These calculated values have been blurred a little, so none is exact

- cubic Sc2O3, (V_O + V_O) complex: approximate HSE06 hybrid DFT transition level above valence band (+4/+3) 3.24 eV
- monoclinic HfO2, (Sc_Hf + V_O) complex: approximate HSE06 hybrid DFT transition level above valence band (0/-1) 4.08 eV
- monoclinic ZrO2 (space group P21/c), F on O's site next to interstitial H: approximate HSE06 hybrid DFT (remark: at or just beyond a band edge in HSE06) transition level above valence band (0/-2) 5.06 eV
- diamond-cubic Ge (space group Fd-3m), vacancy of Ge next to a vacancy of Ge: approximate HSE06 hybrid DFT (remark: v_Ge–v_Ge(0) may not be converged) transition level above valence band (0/-2) 0.59 eV
- α-quartz SiO2, (V_Si + H_i) complex: approximate HSE06 hybrid DFT (remark: v_Si–H_i(-3) may not be converged) transition level above valence band (-2/-3) 4.48 eV
- hexagonal La2O3, C_La: approximate HSE06 hybrid DFT (remark: C_La(-5) may not be converged; C_La can rearrange into a lower defect; the host may rearrange around C_La(-5); the host may rearrange around C_La(-4)) transition level above valence band (-4/-5) 4.58 eV
- wurtzite AlN (space group P63mc), B on Al's site next to Mg on Al's site: approximate HSE06 hybrid DFT transition level above valence band (0/-1) 0.89 eV
- β-Si3N4 (space group P63/m), (Al_Si + Mg_Si) complex: approximate HSE06 hybrid DFT transition level above valence band (-2/-3) 2.71 eV
- ordered Hf0.5Zr0.5O2 (space group Pc), (N_O + N_O) complex, ordered arrangement of the alloy atoms: approximate HSE06 hybrid DFT (remark: N_O–N_O(+4) may not be converged) transition level above valence band (+4/+3) 1.63 eV
- ZB InP, (Si_In + V_In) complex: approximate HSE06 hybrid DFT (remark: Si_In–v_In can rearrange into a lower defect) transition level above valence band (0/-1) 0.68 eV
- cubic CdTe, (Ga_Cd + In_Cd) complex: approximate HSE06 hybrid DFT transition level above valence band (+2/0) 1.76 eV
- wurtzite GaN, (Ca_Ga + V_Ga) complex: approximate HSE06 hybrid DFT (remark: Ca_Ga–v_Ga(-4) may not be converged; Ca_Ga–v_Ga can rearrange into a lower defect) transition level above valence band (-3/-4) 2.91 eV
- c-In2O3, (Ga_In + F_i) complex: approximate HSE06 hybrid DFT (remark: Ga_In–F_i(+2) can rearrange into a lower defect; Ga_In–F_i(+1) can rearrange into a lower defect; Ga_In–F_i(+1) is lower with its parts further apart; Ga_In–F_i can rearrange into a lower defect) transition level above valence band (+2/+1) 0.32 eV
- rutile GeO2 (space group P42/mnm), Ge vacancy: approximate HSE06 hybrid DFT (remark: the host may rearrange around v_Ge(-1); v_Ge can rearrange into a lower defect) transition level above valence band (-1/-2) 1.76 eV
- zinc-blende SiGe (space group F-43m), As on Si's site next to P on Ge's site, an ordered alloy: approximate HSE06 hybrid DFT (remark: As_Si–P_Ge(+2) can rearrange into a lower defect; As_Si–P_Ge can rearrange into a lower defect) transition level above valence band (+2/+1) -0.14 eV
- diamond cubic Si, (S_Si + Ni_i) complex: approximate HSE06 hybrid DFT transition level above valence band (+1/0) 0.77 eV
- zinc blende GaAs (space group F-43m), (Ga_As + O_As) complex: approximate HSE06 hybrid DFT transition level above valence band (+1/0) 0.28 eV
- sapphire (Al2O3), (Ga_Al + N_O) complex: approximate HSE06 hybrid DFT transition level above valence band (+2/+1) 1.33 eV
- rutile SnO2 (space group P42/mnm), (F_O + N_O) complex: approximate HSE06 hybrid DFT (remark: F_O–N_O(+6) can rearrange into a lower defect; F_O–N_O(+6) may not be converged; F_O–N_O(+5) may not be converged; the host may rearrange around F_O–N_O(+5); the host may rearrange around F_O–N_O(+6)) transition level above valence band (+6/+5) 0.71 eV
- cubic GaP, V_P: approximate HSE06 hybrid DFT (remark: v_P can rearrange into a lower defect) transition level above valence band (+1/-1) 1.11 eV
- ZnTe (space group F-43m), Al on Zn's site next to Cl on Te's site: approximate HSE06 hybrid DFT (remark: the host may rearrange around Al_Zn–Cl_Te(0); Al_Zn–Cl_Te(-2) can rearrange into a lower defect; the host may rearrange around Al_Zn–Cl_Te(-2); Al_Zn–Cl_Te can rearrange into a lower defect) transition level above valence band (0/-2) 2.32 eV
- 4H-SiC (space group P63mc), Al on Si's site next to Sc on Si's site: approximate HSE06 hybrid DFT transition level above valence band (0/-1) 0.64 eV
- zinc blende ZnS, (V_Zn + V_Zn) complex: approximate HSE06 hybrid DFT (remark: v_Zn–v_Zn(-4) is lower with its parts further apart; v_Zn–v_Zn(-4) may not be converged; v_Zn–v_Zn can rearrange into a lower defect) transition level above valence band (-3/-4) 2.53 eV
- h-BN (space group P63/mmc), Mg on B's site next to Si on B's site: approximate HSE06 hybrid DFT transition level above valence band (+2/+1) -0.06 eV